Si/Si<sub>1−x</sub>Ge<sub>x</sub> (x = 0.1875) heterojunction, pseudomorphic on In<sub>0.25</sub>Al<sub>0.75</sub>As(001)
functional: ML-HSE06 + SOC
estimated energy gap of Si<sub>0.8125</sub>Ge<sub>0.1875</sub>: 0.488 eV

RbCu<sub>2</sub>AgS<sub>2</sub> (C2/m, #12)
functional: ML-r2SCAN+rVV10 shifted to the HSE06 gap
n(589 nm): 2.36

CsLi<sub>2</sub>Sn<sub>3</sub>As<sub>3</sub> (Cm, #8)
functional: ML-r2SCAN+rVV10
Debye temperature from the mean lattice vibrational frequency: 303 K

Ti3Fe3Cu5Ir3O25 (C2/c)
functional: ML-r2SCAN+U shifted to the HSE06 gap
optical birefringence at 589 nm: 0.68

DyZr<sub>3</sub>S<sub>2</sub> (P2/m, #10)
functional: ML-r2SCAN
remark: 4f moments left out
net magnetization: 0.000 μB/atom

LaTl<sub>3</sub>Ni<sub>4</sub>O<sub>12</sub> (Im-3, #204)
functional: ML-r2SCAN+U
root-mean-square Fermi velocity: 4.72 ×10⁵ m/s

Zr<sub>3</sub>Mn<sub>3</sub>Nb<sub>4</sub>Ni<sub>18</sub> (P4/nbm, #125)
functional: ML-r2SCAN
Θ<sub>D</sub>: 440 K

C4H2Cl2N2S (P21/c)
functional: ML-r2SCAN+rVV10 shifted to the HSE06 gap
direct absorption onset at α = 1 μm⁻¹: 3.39 eV